Compound & Space group & System & Functional & Remark & Result \\
\hline
interface between HfPd3 and Si(110), with Pt segregation & - & - & ML-r2SCAN with HSE06 band edges & this method failed a lab check & Ec − EF at the interface 0.7 eV \\
amorphous SiO2/HfO2 with an oxide layer of 75% Zr and 25% Po & - & - & ML-r2SCAN meta-GGA & a learned potential made the glass; this method failed a lab check; the HfO2 is largely crystalline & gate threshold voltage shift -0.53 V \\
orthorhombic GeSe(100) on a tetragonal ZnGeAs2(110) substrate & - & - & ML-r2SCAN+rVV10 & this method failed a lab check & work of separation 0.4 J/m^2 \\
tetragonal ZnSiAs2(100) on top of tetragonal Cu2ZnSiTe4(110), lattice match 2 & - & - & ML-r2SCAN+rVV10 with HSE06 band edges & - & valence-band edge of ZnSiAs2 above that of Cu2ZnSiTe4 -0.2 eV \\
GaSiAs & Imm2 & interstitial Si & ML-r2SCAN+rVV10 with HSE06 band edges & further charges may be stable & transition level ε(+1/0) measured from the VBM 0.7 eV \\
GeC (germanium carbide) & R3m & interstitial hydrogen (H_i) & an ML model of the study of a defect (r2SCAN, against HSE06's band edges) & further charges may be stable & ΔEf of the defect at midgap under optimal growth conditions for its formation 2.7 eV \\
AlInZnTe4 & I-4 & (121) face & ML-r2SCAN meta-GGA & - & E_surf 0.4 J/m^2 \\
Ti2Nb2Si & I4/mmm & (103) face & ML-r2SCAN meta-GGA & - & work function Φ 4.0 eV \\
a-Ti20Si8Se6S66 (at.%) & - & - & an ML model of a learned potential & - & volumetric mass density 2.7 g/cc \\
β-Al0.25In0.25Ga1.5O3/β-AlIn0.25Ga0.75O3 heterojunction, pseudomorphic on β-Al0.75In0.5Ga0.75O3(−201) & - & - & an ML model of a dielectric-dependent hybrid+SOC & this method failed a lab check & valence-band edge of β-Al0.25In0.25Ga1.5O3 above that of β-AlIn0.25Ga0.75O3 0.2 eV \\
Ni7Cu8ScO16 & C2/m & - & ML-HSE06 hybrid DFT & - & predicted band gap 0.1 eV \\
a-(ZrO2)0.81(Na2O)0.19 & - & - & ML-r2SCAN+rVV10 & a learned potential made the glass & ΔEf -3.3 eV/atom \\
Cd0.625Mg0.375Te/CdTe heterojunction, pseudomorphic on Zn0.125Cd0.875Te(001) & - & - & ML-HSE06+SOC & this method failed a lab check & valence-band edge of Cd0.625Mg0.375Te above that of CdTe -0.3 eV \\
non-crystalline 85.7SiO₂·8.6La₂O₃·5.7Ta₂O₅ & - & - & an ML model of a learned potential & - & volumetric mass density 3.3 g/cc \\
PtRh4Fe3 & R-3m & - & ML-r2SCAN meta-GGA & - & elastic shear modulus 89 GPa \\
RhLa4LiO8 & Cmmm & vacancy-mediated lithium self-diffusion, ion charge: 2, path: the easiest & ML-r2SCAN on a learned potential's paths & - & E_mig 1.6 eV \\
rhombohedral Y2C(0001)/tetragonal ZnSnSb2(100) contact & - & - & ML-r2SCAN+rVV10 with HSE06 band edges & this method failed a lab check & Ec − EF at the interface 0.2 eV \\
In0.1875Ga0.8125As0.6875Sb0.3125/GaAs0.125Sb0.875 heterojunction, pseudomorphic on GaSb(001) & - & - & ML-HSE06+SOC & this method failed a lab check & valence-band edge of In0.1875Ga0.8125As0.6875Sb0.3125 above that of GaAs0.125Sb0.875 -0.1 eV \\
cubic SrF2(110) on top of cubic Si(100) & - & - & ML-r2SCAN+rVV10 with HSE06 band edges & - & valence-band edge of SrF2 above that of Si -5.9 eV \\
C3SbN3F8 & C2/c & - & ML-DD-r2SCANH with spin-orbit coupling & - & predicted band gap 9.1 eV \\
amorphous Si74Mg26 oxynitride with 34% N & - & - & ML-r2SCAN+rVV10 & a learned potential made the glass & volumetric mass density 2.8 g/cc \\
Au(001) bonded to Mo-terminated Mo2B(001) & - & - & ML-r2SCAN+rVV10 & this method failed a lab check & work of separation 3.9 J/m^2 \\
I4/mmm In(101) on F-43m AlSb(110) & - & - & ML-r2SCAN+rVV10 with HSE06 band edges & this method failed a lab check & Ec − EF at the interface 1.1 eV \\
monolayer SnSe2 on As(01-12) & - & - & ML-r2SCAN+rVV10 & - & unrelaxed interfacial cleavage energy 0.4 J/m^2 \\
monolayer ZrSe3 on Cr(110) & - & - & ML-r2SCAN+rVV10 & - & unrelaxed interfacial cleavage energy 3.8 J/m^2 \\
amorphous Sc38La30Mg27Si5 oxide & - & - & ML-r2SCAN meta-GGA & a learned potential made the glass & predicted E_gap (incl. tail states) 3.9 eV \\
a-Al2O3/crystalline RuZn interface, with 7 O/nm² at the interface & - & - & ML-r2SCAN meta-GGA & a learned potential made the glass & work of separation with slabs frozen at the interface geometry 2.1 J/m^2 \\
YNb2Si2 & I4/mmm & - & ML-r2SCAN meta-GGA & - & predicted band gap 0.0 eV \\
a-Nb2O3/Ga2AsP interface & - & - & ML-r2SCAN with hybrid band edges & a learned potential made the glass; this method failed a lab check & conduction-band edge of Nb2O3 above that of Ga2AsP 0.2 eV \\
Ti (titanium) & P6_3/mmc & isolated Cr solute atom & ML-r2SCAN meta-GGA & - & heat of solution with respect to the pure elemental solute 0.6 eV \\
RuHoBa2O6 & Fm-3m & calculated at 300 K & ML-r2SCAN meta-GGA & - & lattice thermal conductivity without isotope scattering 7 W/(m·K) \\
amorphous As59Al25Ta9Ti7 oxide & - & - & ML-r2SCAN meta-GGA & a learned potential made the glass & formation energy E_f -2.4 eV/atom \\